{"compound": "Dy2W3S12", "space_group": "C2/c", "method": "ML-DFT (r2SCAN)", "ε_inf": 6.46}
{"compound": "C3OsO7", "space_group": "Cmcm", "method": "ML-DFT (r2SCAN)", "conduction-band effective mass [m0]": 3.2}
{"compound": "CsAgI2", "space_group": "Cmc2_1", "method": "ML-DFT (r2SCAN)", "ε_s": 7.1}
{"compound": "CdSnSi3O9", "space_group": "P-6c2", "method": "ML-DD-r2SCANH with spin-orbit coupling", "predicted band-gap energy [eV]": 7.27}